crystal	space group	case	functional	remark	result
Mg2SnSiP4	I-4, no. 82	-	ML-GW (G0W0@r2SCAN)	-	estimated bandgap energy 2.61 eV
BiBr3 (bismuth(III) bromide)	R-3, no. 148	(0001) slab	ML-r2SCAN+rVV10	-	ionisation energy 7.38 eV
Be5S4Se	Imm2, no. 44	(100) slab	ML-r2SCAN+rVV10	-	ionisation energy 6.51 eV
La2Mn12Al9Cu4Rh9	P4/mmm, no. 123	-	ML-r²SCAN	-	K0 120 GPa
amorphous Ga2O3–La2O3–Y2O3–MgO (47.7 mol% Ga2O3, 24.8 mol% La2O3, 11 mol% Y2O3, 16.5 mol% MgO)	-	-	ML-HSE	a learned potential made the glass	estimated band gap (tail states included) 4.68 eV
Mg5Fe2Sr	I4/mcm, no. 140	-	ML-r²SCAN	-	K0 38.3 GPa
amorphous SiO2–Al2O3–P2O5 (75 mol% SiO2, 18.8 mol% Al2O3, 6.3 mol% P2O5)	-	-	ML-r2SCAN with HSE06's shift	a learned potential made the glass; this method failed a lab check	estimated Tauc gap 6.88 eV
amorphous Zr41Al33N26 (at.%)	-	-	ML-r²SCAN	a learned potential made the glass; the modulus is about 15% above a fully relaxed glass's	elastic modulus (E) 153 GPa